We used a machine-learned model to estimate what the named method would give for every value below; these are not calculations or measurements. Some random noise has been added.

In the ML-HSE06 description of an extra zirconium atom between lattice sites held at a single S2V defect in diamond-cubic Ge (remark: all defects neutral), the interstitial-to-cluster binding energy is 2.92 eV.
When Bi on O's site next to interstitial Cu in cubic Sc2O3 (Ia-3) is treated with ML-HSE06, the binding energy (positive if they attract) (between neutral defects) is 3.8 eV.
The ML-HSE06 number for the E$_{bind}$ (neutral pair from neutral constituents, positive if bound) of Be on Ga's site next to Pd on Ga's site in zinc-blende GaSb (F-43m) is -0.3 eV.
ML-HSE06 puts the pairing energy (isolated defects minus complex) for neutral pair from neutral constituents for the Zn_Ge-Hᵢ complex in Ge at 1.2 eV.
The pairing energy (neutral pair from neutral constituents, isolated defects minus complex) obtained with ML-HSE06 for a N<sub>Ge</sub>-Ba<sub>Ge</sub> pair in diamond-cubic Ge (#227) is 2.5 eV.
The ML-HSE06 number for the pairing energy for neutral pair from neutral constituents (energy released on pairing) of substitutional bromine complexed with the vanadium interstitial in diamond cubic silicon (Fd-3m) is about 1.6 eV.
The binding energy (positive if they attract) (between neutral defects) obtained with ML-HSE06 for a defect pair of a Re atom occupying an Al lattice site and interstitial O (Re<sub>Al</sub>–O<sub>i</sub>) in rhombohedral LAO is 2.0 eV.
The short answer is that the ML-r²SCAN+rVV10 relaxed work of adhesion for a layer of Cu3Au (111) on a substrate of rutile-type TiO2 (110) with 7.3 atoms/nm² of nitrogen sandwiched between them (remark: this method failed a lab check: a work of adhesion's change between two substrates) is 0.55 J/m2.
Going by ML-r²SCAN+rVV10, the relaxed work of separation (cost per unit area of detaching the film, with the impurity on the more favourable face) for the Pt (001)/ZnO (10-10) stack with fluorine at a coverage of 1/3 ML between the layers (remark: this method failed a lab check: a work of adhesion's change between two substrates) should be 0.9 J/m2.
In ML-r²SCAN+rVV10, the film-substrate work of separation (including relaxation, with the impurity remaining on the surface where it is more stable) associated with the Sn (100)/Ni2Si (210) interface after the addition of an amount of nitrogen equivalent to 1.21 ML (remark: this method has passed no lab check, and failed one on pairs that react) is about 0.9 J/m2.
According to ML-HSE06, the pair binding energy (neutral defects, energy released on pairing) for a palladium–palladium defect pair (Pd_Si–Pd_i) in diamond cubic Si equals 1.5 eV.
This section concerns bismuth occupying one Si site at the buried interface of ScSb-covered Si (001) (remark: an idealized interface), whose segregation energy (negative when the best interface site is more stable than a site inside the semiconductor) in ML-r²SCAN is -1.6 eV.
Using ML-HSE06, we find that the total binding energy (neutral cluster relative to all its separate neutral parts, positive if bound) for the PSeV cluster in diamond-cubic Ge is 3.66 eV.
The ML-r²SCAN functional places the segregation energy per dopant atom for one oxygen atom in an interstitial position at the SiGe (001) face beneath a layer of Ti0.6Zn0.4O1.6 (remark: an idealized interface; a learned potential made the glass) at -0.13 eV.
The entry for a vacancy with two Zn and two Mg on neighbouring lattice sites in diamond-cubic Ge (Fd-3m) records the ML-HSE06 total binding energy (neutral cluster relative to all its separate neutral parts, positive if bound) as 3.6 eV.
The table lists the ML-r²SCAN segregation energy for selenium substituting for Si in the interfacial region of Be (hcp)/SiGe (001) (remark: an idealized interface) as about -1.9 eV.
